Rough figures, taken from calculations and perturbed at random.

The approximate HSE06+SOC E$_{seg}$ relative to the bulk for the P_Si defect coordinated to 2 Ti and 3 Si at site 2 in plane 2 of Si/a-Ti$_{0.50}$Si$_{0.50}$ junction sample 14 is about -0.51 eV.
As for the Si$_{0.5}$Ge$_{0.5}$/Si(110) heterostructure with an interfacial Ge or Si atom replaced by Mg (1.19×10¹⁴ atoms/cm²) (remark: another sort of site lies lower; the alloy is an ordered stand-in), the segregation energy E$_{seg}$ from the Si$_{0.5}$Ge$_{0.5}$ interior with approximate HSE06 comes out at about 0.0 eV.
For a system consisting of interstitial titanium diffusion in wurtzite BeO (+2 charge state, unpaired electrons: 2), the approximate r2SCAN upper limit of the migration energy for three-dimensional diffusion is 1.94 eV.
Here the segregation energy E$_{seg}$ from the Si$_{0.75}$Ge$_{0.25}$ interior for Zn_Ge or Zn_Si at the interface between Si and the Si$_{0.75}$Ge$_{0.25}$(001) substrate (1.66×10¹⁴ atoms/cm²) (remark: the alloy is an ordered stand-in) is given by approximate HSE06 as about 0.0 eV.
Approximate r2SCAN minimum computed energy of the pair at 3.79 Å relative to the pair at its shortest separation (total charge +2) for a sulfur substitutional on oxygen complexed with a tin substitutional on zinc in B4 ZnO: 0.03 eV.
